Values estimated by a neural network (not calculations)

dibarium germanate (P2_1/c), H interstitial defect, in the growth regime where the defect forms most readily / ML-r2SCAN with HSE06 band edges (remark: further charges may be stable) / formation energy with Fermi level in mid gap 0.68 eV
La5Ta2O12 (C2/m), F on O's site / an ML model of the study of a defect (r2SCAN, against HSE06's band edges) (remark: further charges may be stable) / defect's formation energy in mid-gap, under the growth that favours it 0.35 eV
Al1 As2 Cu1 Rb2 (Ibam), Rb vacancy defect, in the growth regime where the defect forms most readily / ML-r2SCAN with HSE06 band edges (remark: further charges may be stable) / formation energy with Fermi level in mid gap -0.10 eV
Be1 Ca1 Se2 (I-42d), native Be interstitial, in the growth regime where the defect forms most readily / ML-r2SCAN with HSE06 band edges (remark: further charges may be stable) / formation energy with Fermi level in mid gap 1.97 eV
Ag1 Ga1 S4 Si1 (I-4), H interstitial defect, in the growth regime where the defect forms most readily / ML-r2SCAN with HSE06 band edges (remark: further charges may be stable) / formation energy with Fermi level in mid gap 1.65 eV
GeCN3H6I3 (P21/c), Al on Ge's site / an ML model of the study of a defect (r2SCAN+rVV10, against HSE06's band edges) (remark: further charges may be stable) / defect's formation energy in mid-gap, under the growth that favours it 1.30 eV
BiSbTe3 (P2/m), interstitial Mg / an ML model of the study of a defect (r2SCAN+rVV10, against HSE06's band edges) (remark: further charges may be stable) / defect's formation energy in mid-gap, under the growth that favours it 1.08 eV
Ca2 Hf1 O4 (Pbam), C incorporated on the O sublattice, in the growth regime where the defect forms most readily / ML-r2SCAN with HSE06 band edges (remark: further charges may be stable) / formation energy with Fermi level in mid gap 3.66 eV
hafnium(IV) silicate (I4_1/amd), H interstitial defect / an ML model of the study of a defect (r2SCAN, against HSE06's band edges) (remark: further charges may be stable) / defect's formation energy in mid-gap, under the growth that favours it 1.84 eV
F1 N1 Si2 Sr6 (Fm-3m), N antisite on the Si site, in the growth regime where the defect forms most readily / ML-r2SCAN with HSE06 band edges (remark: further charges may be stable) / formation energy with Fermi level in mid gap 2.13 eV
As3 Br1 Hg2 (C2/c), C incorporated on the As sublattice / an ML model of the study of a defect (r2SCAN+rVV10, against HSE06's band edges) (remark: further charges may be stable) / defect's formation energy in mid-gap, under the growth that favours it 2.88 eV
yttrium orthoniobate (I4_1/a), La incorporated on the Nb sublattice, in the growth regime where the defect forms most readily / ML-r2SCAN with HSE06 band edges (remark: further charges may be stable) / formation energy with Fermi level in mid gap 0.53 eV